Sr$_2$CaTi$_3$O$_9$ in P4/mmm, no. 123 by ML-r²SCAN shifted to the HSE06 gap → estimated absorption onset relative to the band gap 0.42 eV
In(SeO$_4$)F in Ibca, no. 73 by ML-r²SCAN shifted to the HSE06 gap → estimated absorption onset relative to the band gap 0.79 eV
CsPb2TiI8 in P-1 by ML-r²SCAN+U+rVV10 shifted to the HSE06 gap → estimated absorption onset relative to the band gap 0.36 eV
Na2Au2CeS4 in C2/m by ML-r²SCAN shifted to the HSE06 gap → estimated absorption onset relative to the band gap 0.26 eV
TlNb2PSe10 in Pc by ML-r²SCAN+rVV10 shifted to the HSE06 gap → estimated absorption onset relative to the band gap 0.12 eV
SnB2O4 in C2/c by ML-r²SCAN+U shifted to the HSE06 gap → estimated absorption onset relative to the band gap 0.32 eV
RbAs$_2$S$_4$ in P$\bar{1}$, no. 2 by ML-r²SCAN shifted to the HSE06 gap + spin-orbit coupling → estimated absorption onset relative to the band gap 0.23 eV
Na$_2$Hg$_3$AsP$_2$AuO$_{12}$ in P3m1, no. 156 by ML-r²SCAN shifted to the HSE06 gap → estimated absorption onset relative to the band gap 0.98 eV
C$_2$ZrSe$_5$ in P2$_1$/c, no. 14 by ML-r²SCAN+rVV10 shifted to the HSE06 gap → estimated absorption onset relative to the band gap 0.18 eV
RbLiCdO$_2$ in C2/m, no. 12 by ML-r²SCAN shifted to the HSE06 gap → estimated absorption onset relative to the band gap 0.05 eV
CaInCrS4 in Imma by ML-r²SCAN+rVV10 shifted to the HSE06 gap → estimated absorption onset relative to the band gap 0.26 eV
Li$_5$Cu$_2$MnO$_8$ in P1, no. 1 by ML-r²SCAN+U shifted to the HSE06 gap → estimated absorption onset relative to the band gap 0.12 eV